Surrogate-model predictions

crystal; method; remark; interface separation energy [J m⁻²]
Re(10-10) [P63/mmc]/Al2O3(0001) [R-3c]; ML-predicted r2SCAN+rVV10; this method failed a lab check: work of separation; 1.74